compound & space group & system & method & remark & result \\
\hline
AsPS & P1 & - & ML-r2SCAN+rVV10 & - & Young's modulus 35.3 GPa \\
NiAl(110) [Pm$\bar{3}$m] grown on MnIr(110) [P4/mmm] & - & - & ML-r2SCAN+rVV10 & - & shortest distance across 2.43 Å \\
P63/mmc Ru(10-10) on Pnma Ca3SiO(110) & - & - & ML-r2SCAN+rVV10 & - & interface dipole 2.03 eV \\
Y$_{6}$BiRuO$_{12}$ & P$\bar{1}$ & - & ML-r2SCAN+U & - & predicted gap slope with log volume 0.89 eV \\
Cu2SiSe3 & Cc & P on Si's site, in the growth that favours it most & ML-r2SCAN with HSE06 band edges & further charges may be stable & formation energy with Fermi level at valence band top (charge +1) 1.40 eV \\
Hf2Zr4Al3Zn9Cu3 & P1 & - & ML-DFT-r2SCAN & - & absorption of a small sphere in water (400 to 700 nm) 14.8 μm²/μm³ \\
KTaWO$_{6}$ & R3 & - & ML-DFT-r2SCAN & - & hole density of states mass 10.5 m_e \\
Ca$_{6}$AlGa$_{3}$S$_{12}$ & P$\bar{1}$ & - & ML-r2SCAN shifted to the HSE06 gap & - & onset of direct absorption at 1 per μm 3.90 eV \\
KHoP4O12 & C2/c & at 300 K & ML-DFT-r2SCAN & - & frequency below which heat is carried (50%) 55.5 cm-1 \\
SbNiCrO$_{5}$ & P$\bar{1}$ & - & ML-r2SCAN+U & - & distance to the next valence band of its spin 0.028 eV \\
KRb2LiBe2F8 & P-1 & - & ML-DFT-r2SCAN & - & strongest infrared line 847 cm-1 \\
MnRh$_{2}$Cd & Fm$\bar{3}$m & - & ML-DFT-r2SCAN & - & sunlight absorbed by an opaque piece 40.0 % \\